Surrogate-model predictions

Task: estimate the ML-r2SCAN+rVV10 result for Imm2 Cu2SnTe3(121)/I4/m Hf5Te4(100).
Answer: work of separation 1.07 J/m²

Task: estimate the ML-r2SCAN+rVV10 result for Im-3m Mo(110)/P6/mmm AlB2(10-12).
Answer: work of separation 4.02 J/m²

Task: estimate the ML-r2SCAN+rVV10 result for Cmcm VB(111)/P63/mmc Ho(10-10).
Answer: work of separation 3.43 J/m²

Q: What does ML-r2SCAN+rVV10 give for P4/mmm FePt(100)/Pm-3m HoTl(100)?
A: The work of separation is 4.38 J/m².